Approximate values from a learned model for materials that may not exist (not first-principles results):

ML-r2SCAN+rVV10 with HSE06 band edges run on monolayer WSi2N4 on W(111) (remark: this method failed a lab check) finished: Schottky barrier Φn = 0.4 eV
ML-r2SCAN+rVV10 with HSE06 band edges run on Sb2Te3 monolayer/Ti3C2Cl2 (remark: this method failed a lab check) finished: Schottky barrier Φn = 0.2 eV
ML-r2SCAN+rVV10 with HSE06 band edges run on MoSi2N4 monolayer/V(110) (remark: this method failed a lab check) finished: Schottky barrier Φn = 0.1 eV
ML-r2SCAN+rVV10 with HSE06 band edges run on ZrSe3 monolayer/Pt(111) (remark: this method failed a lab check) finished: Schottky barrier Φn = 0.3 eV
ML-r2SCAN+rVV10 with HSE06 band edges run on PtSe2 monolayer/TiN(100) (remark: this method failed a lab check) finished: Schottky barrier Φn = 0.5 eV
ML-r2SCAN+rVV10 with HSE06 band edges run on GaTe monolayer/Ni(110) (remark: this method failed a lab check) finished: Schottky barrier Φn = 0.7 eV
ML-r2SCAN+rVV10 with HSE06 band edges run on monolayer antimonene on Pd(111) (remark: this method failed a lab check) finished: Schottky barrier Φn = 1.0 eV
ML-r2SCAN+rVV10 with HSE06 band edges run on PdS2 monolayer/ZrC(100) (remark: this method failed a lab check) finished: Schottky barrier Φn = 0.5 eV